an ML model of a dielectric-dependent hybrid+SOC gives the β-Al₀.₂₅In₀.₅Ga₁.₂₅O₃/β-Ga₂O₃ interface, coherently strained to (010)-oriented β-Al₁.₅Ga₀.₅O₃ (remark: this method failed a lab check) an electron barrier from the first layer into the second of 0.42 eV.

an ML model of a dielectric-dependent hybrid+SOC gives K0.5Na0.5SbO3/PbTi0.25Ge0.75O3 on SrTiO3(001) (remark: this method failed a lab check) an electron barrier from the first layer into the second of 1.89 eV.

an ML model of a dielectric-dependent hybrid+SOC gives K0.5Na0.5NbO3/Sr0.5Pb0.5TiO3 on SrTiO3(001) (remark: this method failed a lab check) an electron barrier from the first layer into the second of 0.54 eV.

an ML model of a dielectric-dependent hybrid+SOC predicts that SrSn0.25Ti0.75O3/YInO3 on Ba0.5Pb0.5Sn0.5Ti0.5O3(001) (remark: this method failed a lab check) has an electron barrier from the first layer into the second of 1.13 eV.

an ML model of a dielectric-dependent hybrid+SOC gives the BaTi₀.₇₅Ge₀.₂₅O₃/AgNb₀.₂₅Sb₀.₇₅O₃ interface, coherently strained to (001)-oriented SrTiO₃ (remark: this method failed a lab check) an electron barrier from the first layer into the second of -0.88 eV.

an ML model of a dielectric-dependent hybrid+SOC gives the Sr₀.₅Pb₀.₅Zr₀.₇₅Ti₀.₂₅O₃/LaAl₀.₂₅Sc₀.₇₅O₃ interface, coherently strained to (001)-oriented K₀.₅Ag₀.₅TaO₃ (remark: this method failed a lab check) an electron barrier from the first layer into the second of 1.94 eV.

an ML model of a dielectric-dependent hybrid+SOC gives the β-Ga₂O₃/β-Al₀.₂₅In₀.₅Ga₁.₂₅O₃ interface, coherently strained to (010)-oriented β-Al₁.₂₅In₀.₂₅Ga₀.₅O₃ (remark: this method failed a lab check) an electron barrier from the first layer into the second of -0.35 eV.

an ML model of a dielectric-dependent hybrid+SOC predicts that the AgNbO₃/KTaO₃ interface, coherently strained to (001)-oriented BaTi₀.₅Ge₀.₅O₃ (remark: this method failed a lab check) has an electron barrier from the first layer into the second of 0.64 eV.

an ML model of a dielectric-dependent hybrid+SOC gives the β-Al₀.₅In₀.₂₅Ga₁.₂₅O₃/β-Al₀.₅In₀.₅GaO₃ interface, coherently strained to (2̄01)-oriented β-In₀.₅Ga₁.₅O₃ (remark: this method failed a lab check) an electron barrier from the first layer into the second of -0.03 eV.

an ML model of a dielectric-dependent hybrid+SOC gives the β-Al₀.₇₅In₀.₅Ga₀.₇₅O₃/β-(Al₀.₁₂₅Ga₀.₈₇₅)₂O₃ interface, coherently strained to (001)-oriented β-Al₁.₂₅Ga₀.₇₅O₃ (remark: this method failed a lab check) an electron barrier from the first layer into the second of 0.30 eV.

an ML model of a dielectric-dependent hybrid+SOC predicts that the β-(Al₀.₂₅Ga₀.₇₅)₂O₃/β-Al₀.₇₅In₀.₅Ga₀.₇₅O₃ interface, coherently strained to (010)-oriented β-Al₀.₇₅In₀.₅Ga₀.₇₅O₃ (remark: this method failed a lab check) has an electron barrier from the first layer into the second of -0.40 eV.

an ML model of a dielectric-dependent hybrid+SOC gives the NaTa₀.₅Nb₀.₅O₃/KTaO₃ interface, coherently strained to (001)-oriented SrTiO₃ (remark: this method failed a lab check) an electron barrier from the first layer into the second of -0.06 eV.